Machine-learning estimates, not calculations

We ran estimated r2SCAN+rVV10 on trigonal Cs2PtC2(10-10) on an orthorhombic CaNb2O4(010) substrate and found that its work of separation (WoS) is 1.5 J m-2.
When tetragonal Nb4N5(100) on an orthorhombic Ag2BaSnSe4(010) substrate is calculated with estimated r2SCAN+rVV10 (remark: this method failed a lab check: work of separation), the work of separation (WoS) is 1.3 J m-2.
We ran estimated r2SCAN+rVV10 on P6/mmm YGa2(0001) on P6/mmm HfB2(0001) and found that its work of separation (WoS) is 4.1 J m-2.
We ran estimated r2SCAN+rVV10 on tetragonal WB(112) on a cubic NaF(100) substrate (remark: this method failed a lab check: work of separation) and found that its work of separation (WoS) is 0.7 J m-2.
When cubic La(100) on an orthorhombic Sr2Sn(001) substrate is calculated with estimated r2SCAN+rVV10 (remark: this method failed a lab check: work of separation), the work of separation (WoS) is 1.1 J m-2.
When cubic TaC(100) on a hexagonal YCu5(10-10) substrate is calculated with estimated r2SCAN+rVV10, the work of separation (WoS) is 2.6 J m-2.
We ran estimated r2SCAN+rVV10 on Al(111) in contact with TaSi2(10−11) (remark: this method has passed no lab check, and failed one on pairs that react) and found that its interfacial cleavage energy is 2.6 J m-2.
When Pm-3m KNiF3(100) on P21/c NdS2(010) is calculated with estimated r2SCAN+rVV10, the work of separation (WoS) is 1 J m-2.
We ran estimated r2SCAN+rVV10 on hexagonal Cd(10-10) on an orthorhombic LaAsTe(001) substrate (remark: this method failed a lab check: work of separation) and found that its work of separation (WoS) is 0.8 J m-2.
When cubic SrMg(111) on a cubic LaSe(100) substrate is calculated with estimated r2SCAN+rVV10, the work of separation (WoS) is 0.9 J m-2.
When F-43m CdS(110) on R-3m LiCoO2(10-14) is calculated with estimated r2SCAN+rVV10, the work of separation (WoS) is 0.8 J m-2.
We ran estimated r2SCAN+rVV10 on fcc Pd(111) on a tetragonal TeO2(101) substrate (remark: this method failed a lab check: work of separation) and found that its work of separation (WoS) is 1.2 J m-2.
We ran estimated r2SCAN+rVV10 on cubic FeNi3(110) on a tetragonal Nb3Si2(100) substrate and found that its work of separation (WoS) is 5 J m-2.
We ran estimated r2SCAN+rVV10 on rhombohedral Sb(0001) on a hexagonal Zr5Al3C(0001) substrate and found that its work of separation (WoS) is 2 J m-2.
When Fm-3m Co2MnSi(111) on Fm-3m NaCl(100) is calculated with estimated r2SCAN+rVV10 (remark: this method failed a lab check: work of separation), the work of separation (WoS) is 0.5 J m-2.
We ran estimated r2SCAN+rVV10 on Fm-3m ZrO2(110) on Cmc21 BaMgF4(010) and found that its work of separation (WoS) is 0.9 J m-2.
When tetragonal NbPd3(001) on a B27-TiB(101) substrate is calculated with estimated r2SCAN+rVV10, the work of separation (WoS) is 4.3 J m-2.
When bcc Nb(100) on a trigonal SrMg2N2(10-11) substrate is calculated with estimated r2SCAN+rVV10 (remark: this method failed a lab check: work of separation), the work of separation (WoS) is 1.7 J m-2.
When tetragonal NbTe4(100) on a bcc Ta(110) substrate is calculated with estimated r2SCAN+rVV10, the work of separation (WoS) is 2.2 J m-2.
When cubic MgAl2O4(100) on a monoclinic Al2O3(100) substrate is calculated with estimated r2SCAN+rVV10, the work of separation (WoS) is 1.4 J m-2.
We ran estimated r2SCAN+rVV10 on scheelite-type HfGeO4(112) on a rhombohedral CuRhO2(10-14) substrate and found that its work of separation (WoS) is 1.6 J m-2.
We ran estimated r2SCAN+rVV10 on orthorhombic Nb3B4(001) on a cubic PbTe(100) substrate (remark: this method failed a lab check: work of separation) and found that its work of separation (WoS) is 2.1 J m-2.
We ran estimated r2SCAN+rVV10 on cubic Sr3SnO(110) on a PbFCl-type BaHCl(001) substrate (remark: this method failed a lab check: work of separation) and found that its work of separation (WoS) is 0.3 J m-2.
We ran estimated r2SCAN+rVV10 on AlB2-type YSi2(10-10) on a hexagonal KSnAs(10-10) substrate (remark: this method failed a lab check: work of separation) and found that its work of separation (WoS) is 0.8 J m-2.
We ran estimated r2SCAN+rVV10 on P4/mmm FePt(100) on P-6m2 MoP(10-10) and found that its work of separation (WoS) is 4.1 J m-2.
We ran estimated r2SCAN+rVV10 on Pm-3m MgPd(111) on P63/mmc MnSb(10-11) and found that its work of separation (WoS) is 2.4 J m-2.
When P63/mmc Zr(0001) on P63/mcm Zr5Al3C(10-10) is calculated with estimated r2SCAN+rVV10, the work of separation (WoS) is 3.3 J m-2.
When Heusler Co2FeSi(100) on a stannite Cu2CdSnTe4(001) substrate is calculated with estimated r2SCAN+rVV10 (remark: this method failed a lab check: work of separation), the work of separation (WoS) is 1.6 J m-2.
We ran estimated r2SCAN+rVV10 on antifluorite Ir2P(111) on a trigonal Ti2O(01-11) substrate and found that its work of separation (WoS) is 3.9 J m-2.
When orthorhombic V2MoO8(010) on a cubic GaSb(110) substrate is calculated with estimated r2SCAN+rVV10, the work of separation (WoS) is 0.7 J m-2.
We ran estimated r2SCAN+rVV10 on hexagonal K3P(10-10) on a hexagonal MoSe2(0001) substrate and found that its work of separation (WoS) is 0.4 J m-2.
When monoclinic BaBiO3(010) on a cubic PbSe(110) substrate is calculated with estimated r2SCAN+rVV10, the work of separation (WoS) is 0.8 J m-2.